Estimates, from a fitted model

ML-estimated band gap [eV]
cobalt(III) oxide is 1.5
TmAg3Te3 is 0.56
Li0.12Na0.88AsSe2 is 1.7
YbBSb2O8 is 3.6
BiTlS3 is 1.1
BaGdAlO4 is 6.1
Na5LiMo7.2W1.8O30 is 3.4
PRhSe is 1.1
Cd3SbS4Cl is 2.4
Ge0.71Sn0.29Bi2Te4 is 0.20
H1.7Br0.3 is 7.6
P2Te3O13 is 3.7
KTa3(SO6)2 is 4.0
Ca4Br0.03Cl5.97O (P63mc) is 6.9
Rb2Na0.8Li0.2VCl6 (Fm-3m) is 2.6
AlCu2BS4 is 3.5
Ba2GeTe2S2 is 1.7
Ga0.52In0.48As0.173Sb0.827 is 0.37
CsLiMo0.3S0.7O4 is 3.8
In7Ca3CsSe2O20 is 3.6
FeKCs2Cl6 is 2.2
BaK2O2 is 3.8
La2CdO4 is 3.9
HgMo0.75V0.25O3 is 2.3